Q: What does ML-r2SCAN with HSE06 band edges give for Sb_Ge in tetragonal Ag2ZnGeS4 in I-4 (at the chemical potential limit most favorable to the defect) (remark: further charges may be stable)?
A: The formation energy at the VBM for charge state 0 is 1.07 eV.

Q: What does ML-r2SCAN with HSE06 band edges give for Al_Zr in tetragonal ordered Hf0.5Zr0.5O2 in P-4m2 (at the chemical potential limit most favorable to the defect) (remark: further charges may be stable)?
A: The formation energy at the VBM for charge state 0 is 2.35 eV.

Q: What does ML-r2SCAN with HSE06 band edges give for Si on B's site in B5P3O15 in Aea2 (in the growth that favours it most) (remark: further charges may be stable)?
A: The formation energy at the VBM for charge state 0 is 3.45 eV.

Task: estimate the ML-r2SCAN with HSE06 band edges result for S_Se in orthorhombic iron selenide FeSe2 in Pnnm (at the chemical potential limit most favorable to the defect) (remark: further charges may be stable).
Answer: formation energy at the VBM for charge state 0 0.17 eV

Task: estimate the ML-r2SCAN+rVV10 with HSE06 band edges result for Cl_S in orthorhombic indium gallium sulfide InGaS3 in Cmc2_1 (at the chemical potential limit most favorable to the defect) (remark: further charges may be stable).
Answer: formation energy at the VBM for charge state 0 1.26 eV

Task: estimate the ML-r2SCAN with HSE06 band edges result for C_P in hexagonal strontium lithium phosphide SrLiP in P6_3/mmc (at the chemical potential limit most favorable to the defect) (remark: further charges may be stable).
Answer: formation energy at the VBM for charge state 0 2.52 eV

Task: estimate the ML-r2SCAN with HSE06 band edges result for F_O in rhombohedral yttrium iridium oxide Y3IrO6 in R-3 (at the chemical potential limit most favorable to the defect) (remark: further charges may be stable).
Answer: formation energy at the VBM for charge state 0 2.51 eV

Task: estimate the ML-r2SCAN with HSE06 band edges result for F_i in monoclinic lithium gold fluoride LiAuF4 in C2/c (at the chemical potential limit most favorable to the defect) (remark: further charges may be stable).
Answer: formation energy at the VBM for charge state 0 1.80 eV

Task: estimate the ML-r2SCAN+rVV10 with HSE06 band edges result for Zn_Cd in rhombohedral ordered Hg0.5Cd0.5Se0.5S0.5 in R3m (at the chemical potential limit most favorable to the defect) (remark: further charges may be stable).
Answer: formation energy at the VBM for charge state 0 0.14 eV

Q: What does ML-r2SCAN with HSE06 band edges give for Nd_Hg in tetragonal silver mercury cobalt sulfide AgHg2CoS4 in I-42m (at the chemical potential limit most favorable to the defect) (remark: further charges may be stable)?
A: The formation energy at the VBM for charge state 0 is 1.50 eV.

Q: What does ML-r2SCAN with HSE06 band edges give for Zr_Sr in rhombohedral Sr7Zr(BO3)6 in R-3 (at the chemical potential limit most favorable to the defect) (remark: further charges may be stable)?
A: The formation energy at the VBM for charge state 0 is 2.87 eV.

Q: What does ML-r2SCAN+rVV10 with HSE06 band edges give for Sb_Si in monoclinic Ag2CdSiTeSe3 in Cm (at the chemical potential limit most favorable to the defect) (remark: further charges may be stable)?
A: The formation energy at the VBM for charge state 0 is 1.04 eV.